Predictions of a model fitted to DFT for materials that may not exist (not first-principles results):

Task: estimate the ML-DFT-r2SCAN result for La3Pt4Sn4 in I-43m.
Answer: real part of the dielectric function at 633 nm 2

Q: What does ML-DFT-r2SCAN give for Ta3ZnRu2 in Cmmm?
A: The Poisson ratio is 0.34.

Task: estimate the ML-DFT-r2SCAN result for MgLa2Ru6P6 in Immm.
Answer: longitudinal speed of sound 5.6 km s⁻¹

Task: estimate the ML-DFT-HSE06 result for CaNdGaO4 in #63.
Answer: theoretical density 5.8 g/cm^3

Q: What does ML-DFT-r2SCAN give for TaCuOPt in #120?
A: The normalized volume derivative of the magnetic moment, (V/M)(dM/dV) is 1.7.

Task: estimate the ML-DFT-r2SCAN result for BaTi in #43.
Answer: −ε′/ε″ (633 nm) 0.2

Q: What does ML-DFT-r2SCAN give for MgPtIrSi2 in #119?
A: The elastic constant C33 is 286 GPa.

Task: estimate the ML-DFT-r2SCAN result for double perovskite Ca2NiOsO6.
Answer: mean phonon frequency 332 cm⁻¹

Task: estimate the ML-DFT-r2SCAN result for Sc3CoNi9B3N4 in #139.
Answer: modulus of hydrostatic compression 227 GPa

Q: What does ML-DFT-r2SCAN give for Ba2Cu4Ga3Si in #115?
A: The reflectance (λ = 650 nm) is 67 %.

Task: estimate the ML-r²SCAN+U result for Ca2CrNbO6 in C2/m.
Answer: elastic constant C44 94 GPa

Task: estimate the ML-DFT-r2SCAN result for Sc5Ge2Bi in I4/mcm.
Answer: volume-normalised absorption cross-section of a small spherical particle in water over 400–700 nm 15 μm²/μm³

Task: estimate the ML-r²SCAN+rVV10 result for C9H14CdI3NaO10 in #2.
Answer: ΔE to next CB 0.1 eV

Q: What does ML-DFT-r2SCAN give for cesium tetradecahydrononaborate (CsB9H14) in #2?
A: The splitting of the top two valence bands is 0.01 eV.

Q: What does ML-DFT-HSE06 give for ZnBeS2 in #122?
A: The optical polarizability is 9 Å³ per formula unit.

Q: What does ML-r²SCAN+U give for Mg3Mn6V4S6O40 in #65?
A: The effective hole mass along the crystallographic c axis is 7 m_e.

Q: What does ML-DFT-r2SCAN give for Pb3AuN in Pm-3m (remark: probably metallic, and in good metals electrons carry most of the heat)?
A: The minimum lattice thermal conductivity is 0.40 W/(m K).

Q: What does ML-r²SCAN+D4 give for ScCr2Fe6C3 in P-3m1?
A: The absolute value of the spin polarization at EF is 10 %.

Q: What does ML-DFT-r2SCAN give for Mg2Sc4TiGa4Pd3 in #38?
A: The imaginary part of the dielectric constant due to interband transitions at 2 eV is 21.

Task: estimate the ML-DFT-r2SCAN result for GeTe7Ir3Pd in #51.
Answer: transverse speed of sound 2.0 km s⁻¹

Task: estimate the ML-DFT-r2SCAN result for CsSn in #142.
Answer: in-plane (ab) electron effective mass 0.6 m_e

Q: What does ML-r²SCAN shifted to the HSE06 gap give for strontium hafnium selenide (SrHfSe3) in #12?
A: The refractive index at a wavelength of 589 nm is 3.1.

Task: estimate the ML-DFT-r2SCAN result for Te2MoWO12 in Pmna.
Answer: electron polaron binding energy Ep 158 meV

Q: What does ML-DFT-r2SCAN give for Cu2AgCo9 in P4/mmm?
A: The imaginary part of the dielectric constant due to interband transitions at 3 eV is 12.